A fitted model's guesses for possibly hypothetical materials (not first-principles results)

When the junction between In0.6875Ga0.3125As0.6875Sb0.3125 and Zn0.6875Mg0.3125Te on ZnS0.3125Te0.6875(001) is calculated with ML-HSE06 + spin-orbit coupling (remark: this method failed a lab check), the CBO (Zn0.6875Mg0.3125Te − In0.6875Ga0.3125As0.6875Sb0.3125) is 1.3 eV. We ran ML-HSE06 + spin-orbit coupling on In0.125Al0.875P/Al0.3125Ga0.6875P on GaAs(001) (remark: this method failed a lab check) and found that its CBO (Al0.3125Ga0.6875P − In0.125Al0.875P) is 0.2 eV. When the junction between In0.25Al0.5625Ga0.1875As0.0625P0.9375 and In0.4375Ga0.5625As0.8125P0.1875 on GaAs(001) is calculated with ML-HSE06 + spin-orbit coupling (remark: this method failed a lab check), the CBO (In0.4375Ga0.5625As0.8125P0.1875 − In0.25Al0.5625Ga0.1875As0.0625P0.9375) is -0.3 eV. When the junction between In0.375Ga0.625N and In0.1875Ga0.8125N on Al0.25Ga0.75N(0001) is calculated with ML-HSE06 + spin-orbit coupling (remark: this method failed a lab check), the CBO (In0.1875Ga0.8125N − In0.375Ga0.625N) is 0.4 eV. We ran ML-HSE06 + spin-orbit coupling on the junction between Si0.8125Ge0.1875 and Si0.1875Ge0.8125 on GaAs(110) (remark: this method failed a lab check) and found that its CBO (Si0.1875Ge0.8125 − Si0.8125Ge0.1875) is 0.4 eV. When the junction between In0.625Ga0.375As0.5625P0.4375 and In0.75Ga0.25As on In0.5625Al0.4375P(001) is calculated with ML-HSE06 + spin-orbit coupling (remark: this method failed a lab check), the CBO (In0.75Ga0.25As − In0.625Ga0.375As0.5625P0.4375) is -0.3 eV. When In0.3125Ga0.6875As0.3125Sb0.6875/AlAs0.375Sb0.625 on InP(001) is calculated with ML-HSE06 + spin-orbit coupling (remark: this method failed a lab check), the CBO (AlAs0.375Sb0.625 − In0.3125Ga0.6875As0.3125Sb0.6875) is 0.4 eV. We ran ML-HSE06 + spin-orbit coupling on the junction between In0.1875Ga0.8125As0.1875P0.8125 and InP on GaAs(001) (remark: this method failed a lab check) and found that its CBO (InP − In0.1875Ga0.8125As0.1875P0.8125) is -0.4 eV. We ran ML-HSE06 + spin-orbit coupling on Si0.8125Ge0.1875/InAs0.25P0.75 on GaP(110) (remark: this method failed a lab check) and found that its CBO (InAs0.25P0.75 − Si0.8125Ge0.1875) is -0.2 eV. We ran ML-HSE06 + spin-orbit coupling on the junction between In0.5625Al0.4375As and In0.8125Al0.1875P on Al0.875Ga0.125Sb(001) (remark: this method failed a lab check) and found that its CBO (In0.8125Al0.1875P − In0.5625Al0.4375As) is 0.1 eV. When the junction between In0.3125Ga0.6875P and Al0.0625Ga0.9375As0.75Sb0.25 on GaAs(110) is calculated with ML-HSE06 + spin-orbit coupling (remark: this method failed a lab check), the CBO (Al0.0625Ga0.9375As0.75Sb0.25 − In0.3125Ga0.6875P) is -0.1 eV. We ran ML-HSE06 + spin-orbit coupling on the junction between In0.1875Ga0.8125As0.6875P0.3125 and MgS on GaP(001) (remark: this method failed a lab check) and found that its CBO (MgS − In0.1875Ga0.8125As0.6875P0.3125) is 0.3 eV.